MgSTe (Te fraction 0.8125)–InAlSb (In fraction 0.3125) heterointerface, pseudomorphic on CdTe(110) by ML-HSE06 + SOC (remark: this method failed a lab check) -> VBM of MgS0.1875Te0.8125 relative to In0.3125Al0.6875Sb -1.37 eV
lanthanum manganese aluminum nitride LaMn3AlN4 in I41/a, neutral nitrogen vacancy (V_N), N-rich by ML-DFT (r2SCAN) -> formation enthalpy 2.29 eV
amorphous Si77Li14P9 oxide by ML-r2SCAN+rVV10 (remark: a learned potential made the glass) -> mass per unit volume 2.26 g cm⁻³
amorphous hafnium aluminum yttrium gallium oxynitride (Al/(Hf+Al+Y+Ga) = 0.25, Y/(Hf+Al+Y+Ga) = 0.14, Ga/(Hf+Al+Y+Ga) = 0.1, N/(N+O) = 0.09) by ML-r2SCAN+rVV10 (remark: a learned potential made the glass) -> formation energy per atom -3.30 eV atom⁻¹
MgIn2S4 in P4122, (100) surface, from the bulk band edges by ML-hybrid DFT (HSE06) -> ionization potential (IP) 7.11 eV
Cu2PtTeS4 in I-42m, Te on Pt's site by ML-hybrid DFT (HSE06) (remark: further charges may be stable) -> E(+1/0) - E_VBM 0.43 eV
magnesium bismuth oxide Mg2Bi2O7 in C2/c, (11-1) slab by ML-DFT (r2SCAN) -> specific surface energy 0.91 J/m2
KTlTe4MoBr4 in P63/mmc by ML-r2SCAN+rVV10 -> predicted band gap Eg 1.08 eV
BaZrO3–LaAl0.75Y0.25O3 heterointerface, pseudomorphic on Ba0.5Sr0.5TiO3(001) by an ML model of a dielectric-dependent hybrid + SOC (remark: this method failed a lab check) -> VBM of BaZrO3 relative to LaAl0.75Y0.25O3 -0.34 eV
SrZnAsF in P4/nmm, selenium incorporated on the fluorine sublattice (Se_F) by ML-hybrid DFT (HSE06) (remark: further charges may be stable) -> acceptor ionization energy (0/−1) 0.40 eV
LaZr2Ru3PtAl2 in P4/nmm by ML-DFT (r2SCAN) -> heat of formation -0.81 eV atom⁻¹
β-Al1.25In0.25Ga0.5O3–β-(Al0.75In0.25)2O3 heterointerface, pseudomorphic on β-Al0.25In0.5Ga1.25O3(−201) by an ML model of a dielectric-dependent hybrid + SOC (remark: this method failed a lab check) -> VBM of β-Al1.25In0.25Ga0.5O3 relative to β-Al1.5In0.5O3 0.02 eV
hexagonal Ru(10-10)/tetragonal ZnSb2O6(100) stack by ML-r2SCAN+rVV10 with HSE06 band edges (remark: this method failed a lab check) -> barrier height ΦBn -0.15 eV
Hf3Zr on amorphous HfSiO4 by ML-DFT (r2SCAN) (remark: a learned potential made the glass; this method failed a lab check) -> metal gate effective work function 3.91 eV
cubic Co2MnGa(110) on a Cr5Ga3(101) [I4/mcm] substrate by ML-r2SCAN+rVV10 (remark: this method failed a lab check) -> work of separation (WoS) 4.00 J/m2
amorphous Sb oxynitride with 36% N by ML-DFT (r2SCAN) (remark: a learned potential made the glass) -> formation energy per atom -1.11 eV atom⁻¹
orthorhombic V2B3(010) on an orthorhombic Sb2S3(100) substrate by ML-r2SCAN+rVV10 (remark: this method failed a lab check) -> work of separation (WoS) 2.82 J/m2
InGaAs (In fraction 0.6875)–In0.25Al0.75As0.875Sb0.125 heterointerface, pseudomorphic on InP(001) by ML-HSE06 + SOC (remark: this method failed a lab check) -> CBM of In0.25Al0.75As0.875Sb0.125 relative to In0.6875Ga0.3125As 0.95 eV
Li8NdAgBiSb3 in P4/nmm, at 300 K by ML-DFT (r2SCAN) -> phonon thermal conductivity of the isotopically pure crystal 2.09 W/m·K
intermetallic LuPtAl in P-62m by ML-DFT (r2SCAN) -> predicted band gap Eg 0.00 eV
intermetallic ErPdSn in P4/mbm by ML-DFT (r2SCAN) -> plasma energy ħω_p 3.47 eV
Ta3Ti gate on amorphous HfSiO4 by ML-DFT (r2SCAN) (remark: a learned potential made the glass) -> work of adhesion Wad for rigid separation 2.63 J/m2
niobium palladium telluride NbPdTe5 in Cmcm, Nb and Pd on each other's sites, charge: 0 by ML-r2SCAN+rVV10 -> formation energy of a close antisite pair 1.90 eV
intermetallic Sr2Pt3Cu in R-3m by ML-DFT (r2SCAN) -> heat of formation -0.76 eV atom⁻¹